Estimated by a model fitted to DFT

estimated HSE06 predicts that sodium substituting for hafnium adjacent to fluorine substituting for oxygen in ferroelectric orthorhombic HfO2 has a complex binding energy (Fermi level at the host's own trapped hole's level, positive if bound) of 0.49 eV.